Machine-learning estimates, not calculations

## monoclinic ZrO2, interstitial F next to interstitial O
estimated HSE06 results
fixed-charge binding energy for F_i(0) + O_i(+1) → F_i–O_i(+1): 1.04 eV

## α-Al2O3, substitutional C on the O sublattice paired with a Ta_Al substitution
ML-HSE06 results
pair binding energy (C_O(-1) + Ta_Al(+2) → C_O–Ta_Al(+1)): 2.26 eV

## 4H-SiC, substitutional O on the C site paired with Cl at a site normally held by C at nearest-neighbour distance
surrogate HSE06 results
binding energy of the +1 complex: 1.3 eV

## ZnO (P63mc), Ru_int in the +2 charge state, wurtzite
estimated r2SCAN results
activation energy for migration: 1.56 eV

## WS2 (P63/mmc), migration of interstitial Se, bulk 2H, charge 0
estimated r2SCAN results
migration barrier: 0.85 eV

## polar orthorhombic HfO2 (Pca21), 1NN complex of C at a site normally held by O with the Nb-on-Hf substitution
ML-predicted HSE06 results
remark: shallow levels aren't counted
(+3/-1) level measured from the valence band maximum: 2.83 eV

## zinc-blende GaAs, nearest-neighbour pair of the V_As defect and one Hf atom in place of a host Ga atom
ML-predicted HSE06 results
remark: shallow levels aren't counted
thermodynamic +2/0 level above the valence band: 0.43 eV

## β-Ga2O3 (C2/m), selenium atom occupying an oxygen site beside lanthanum in place of one gallium atom
surrogate HSE06 results
stabilization energy of the pair in La_Ga(0) + Se_O(+4) → La_Ga–Se_O(+4): 0.53 eV

## silicon, Mg_Si substitution next to a carbon atom at an interstitial site
ML-estimated HSE06 results
charge-conserving binding energy for Mg_Si(0) + C_i(+1) → Mg_Si–C_i(+1): 2.03 eV

## rutile GeO2, nearest-neighbour configuration of the Na-on-Ge substitution and a single B atom replacing Ge
ML-predicted HSE06 results
fixed-charge binding energy for B_Ge(-1) + Na_Ge(-2) → B_Ge–Na_Ge(-3): 0.29 eV

## wurtzite AlN, Lu_Al-Cr_i complex
ML-HSE06 results
binding energy of the +1 complex: 0.33 eV

## alpha-quartz SiO2 (P3221), complex of Ge substituting for Si and substitutional Cd on the Si site at nearest-neighbour separation
surrogate HSE06 results
binding energy of the neutral pair: 0.27 eV

## rutile TiO2, complex of Mn in place of one Ti atom and Sr on the Ti site
ML-estimated HSE06 results
remark: shallow levels aren't counted
+2/+1 level relative to the VBM: 0.32 eV

## cuprite (Cu2O), C occupying one O site directly beside H at an interstitial site
ML-predicted HSE06 results
association energy for C_O(0) + H_i(+1) → C_O–H_i(+1): 0.56 eV

## CdTe, F on the Te site paired with a Te vacancy, q = +1, zinc-blende
ML-predicted r2SCAN results
kinetic barrier to long-range diffusion: 1.87 eV

## hexagonal La2O3, -5 state of Li on the La site paired with a La vacancy
ML-predicted r2SCAN results
migration barrier: 1.27 eV

## cubic ZnS, complex of a Fe_Zn substitution and an extra, interstitial Mn atom
ML-HSE06 results
neutral binding energy: 0.66 eV

## Mo (Im-3m), In(Mo) diffusing via V(Mo), bcc
ML-estimated r2SCAN results
energy barrier for diffusion (excluding formation): 1.7 eV

## zinc-blende BAs, nearest-neighbor pair of a H_i interstitial and P replacing a B atom
estimated HSE06 results
defect-pair binding energy for P_B(0) + H_i(-1) → P_B–H_i(-1): 0.72 eV

## Ge, Ti_Ge–V_Ge complex, q = -1, diamond-cubic
ML-estimated HSE06 results
energy barrier for diffusion (excluding formation): 1.44 eV

## wurtzite GaN, nearest-neighbor pair of phosphorus substituting for nitrogen and an Ag_Ga substitution
ML-estimated HSE06 results
remark: shallow levels aren't counted
transition level above valence band (+2/0): 0.61 eV

## 2H-moly disulfide (P6_3/mmc, hexagonal), Ti substituting for Mo complexed with an interstitial vanadium atom
surrogate HSE06 results
remark: shallow levels aren't counted
(1+/0) thermodynamic transition level above the valence band edge: 0.07 eV

## bixbyite Sc2O3, Re on Sc's site next to interstitial Na
ML-predicted HSE06 results
remark: shallow levels aren't counted
+1/0 level, VBM-referenced: 4.7 eV

## bixbyite In2O3, Cr interstitial and Ca substituting for In side by side
ML-predicted HSE06 results
remark: shallow levels aren't counted
thermodynamic charge transition level (+2/+1) from the valence band: 1.81 eV

## BN (F-43m), Ca on B's site next to W on B's site
surrogate HSE06 results
remark: shallow levels aren't counted
ε(0/-1) referenced to the valence band edge: 4.92 eV

## SiGe, Zr on interstitial sites carrying total charge +4, ordered zinc-blende
estimated HSE06 results
migration barrier: 2 eV

## BeO, interstitial B, q = +1, wurtzite
estimated r2SCAN results
kinetic barrier to long-range diffusion: 1.15 eV

## YOF, Ca_i^+2, rhombohedral
surrogate r2SCAN results
rate-limiting migration barrier: 1.72 eV

## bcc Nb, diffusion of Nb-site vanadium via Nb vacancies
surrogate r²SCAN results
migration barrier: 1.07 eV

## sinoite (Si2N2O), complex of B at a Si site and a P_N substitution
ML-estimated HSE06 results
remark: shallow levels aren't counted
thermodynamic charge transition level (+2/+1) from the valence band: 0.66 eV

## CaF2 (Fm-3m), substitutional nitrogen on the fluorine sublattice next to sodium on the calcium site
ML-estimated HSE06 results
remark: shallow levels aren't counted
+1/0 transition level relative to the CBM (downward): 6.58 eV

## W (Im-3m), Ba_W bound to a nearest-neighbour W vacancy, bcc
surrogate r2SCAN results
migration barrier: 2.25 eV